Q: What does ML-r2SCAN give for NbMnB (P4mm)?
A: The vibrational free energy (100 K) is 60.5 meV/atom.

Q: What does ML-r²SCAN+rVV10 give for a-In₂O₃-Ga₂O₃-SnO₂ (molar ratio 56.2:22.3:21.4) (remark: a learned potential made the glass)?
A: The mean coordination of the cations is 5.43.

Task: estimate the ML-r2SCAN result for Zr₃Ti₂AlMo₃Ir₃ (P4/mmm, no. 123).
Answer: rms Fermi velocity 3.97 ×10⁵ m/s

Q: What does ML-r²SCAN+rVV10 with HSE06 band edges give for a Co₂MnSi(110) [Fm3̄m] contact to CaZn₂P₂(0001) [P3̄m1] (remark: this method failed a lab check)?
A: The hole barrier is 0.86 eV.

Q: What does ML-HSE06 + SOC give for Zn0.1875Cd0.8125Se/GaAs0.6875Sb0.3125 on AlAs0.875Sb0.125(001)?
A: The predicted first layer's gap is 1.43 eV.

Q: What does ML-r2SCAN give for Mn₇As₂B₆ (I4̄m2, no. 119)?
A: The size of the spin polarisation at Fermi level is 1.6 %.

Q: What does ML-HSE06 + SOC give for Al0.375Ga0.625As0.875P0.125/InP on GaAs(001)?
A: The predicted second layer's gap is 1.44 eV.

Task: estimate the ML-r2SCAN result for Ba₂La₇Ca₂ (C2/m, no. 12).
Answer: resistivity times mean free path along best axis 29.3 ×10⁻¹⁶ Ω m²

Q: What does ML-r2SCAN give for Fe₂IrCu₆ (P31m, no. 157)?
A: The largest spin moment within a sphere is 3.05 μB.

Q: What does ML-r²SCAN+rVV10 shifted to the HSE06 gap give for Cd₃AsI₃ (Pm, no. 6)?
A: The birefringence at 589 nm is 0.072.

Task: estimate the ML-r²SCAN + SOC result for Si₁₂H₈O₄ (P1̄, no. 2).
Answer: valence spin splitting 0.00 meV

Task: estimate the ML-r²SCAN+rVV10 result for P8H20I2FeO6 (P-1).
Answer: distance to the next conduction band of its spin 0.05 eV